Estimates, from a fitted model

# ML-estimated highest phonon frequency [cm⁻¹]; ML-estimated enthalpy of formation [eV/atom]; ML-estimated hardness [GPa]; ML-estimated Debye temperature [K]
YbInO<sub>3</sub> is 628, -2.9, 10, 410
Zn<sub>2</sub>Si is 263, -0.06, 6.0, 413
Cu0.57Ge0.43 (P63/mmc) is 256, -0.01, 4.9, 326
Ta3Br8 is 280, -1.0, 1.8, 149
In<sub>0.62</sub>Ga<sub>0.38</sub>As is 252, -0.32, 4.6, 267
La<sub>0.77</sub>Y<sub>0.23</sub>H<sub>3</sub> is 1588, -0.61, 4.8, 418
KSe2 (I4/mmm) is 259, -0.73, 0.9, 164
Mg<sub>1.6</sub>Ba<sub>0.4</sub>Ge is 260, -0.47, 4.0, 367